Q: What does an ML model of the study of adsorption in HSE06 (starting from r2SCAN's structures) give for the (001) surface of Te2Y in P4/nmm?
A: The carbon adsorption energy calculated with the HSE06 hybrid functional is 4.62 eV.